Machine-learning estimates, not calculations

Compound  Functional  Remark  Work of separation [J/m²]
hafnium diboride (0001) (P6/mmm) on top of zirconium ditelluride (0001) (P3̄m1)  ML-r²SCAN+rVV10  -  1.97
Ta₂Se(001) (P4/nmm) on top of dititanium carbide (110) (Fd3̄m)  ML-r²SCAN+rVV10  -  1.77
copper germanium telluride (010) (Imm2) on top of Ca₂AsI(101̄4) (R3̄m)  ML-r²SCAN+rVV10  this method failed a lab check: work of separation  0.63
SrTl(111) (Pm3̄m) on top of zinc aluminate (111) (Fd3̄m)  ML-r²SCAN+rVV10  this method failed a lab check: work of separation  2.69
FeAl₃Si₂(110) (Pbcn) on top of lithium(110) (Im3̄m)  ML-r²SCAN+rVV10  -  1.76
Ni₃Sn₄(100) (C2/m) on top of niobium-tin(100) (Pm3̄n)  ML-r²SCAN+rVV10  -  3.5
silver(111) (Fm3̄m) on top of indium bismuthide (001) (P4/nmm)  ML-r²SCAN+rVV10  -  0.93
Pm-3n W(110) on P4/nmm InBi(102)  ML-r²SCAN+rVV10  -  2.7
titanium aluminum carbide 312 (0001) (P6₃/mmc) on top of PdCu₃(100) (Pm3̄m)  ML-r²SCAN+rVV10  -  4.61
F-43m LiAlGe(110) on F-43m BAs(110)  ML-r²SCAN+rVV10  -  1.23
hafnium(101̄1) (P6₃/mmc) on top of CoPt(101) (P4/mmm)  ML-r²SCAN+rVV10  -  4.78
F-43m CdTe(110) on R-3m SrCN2(01-12)  ML-r²SCAN+rVV10  -  0.36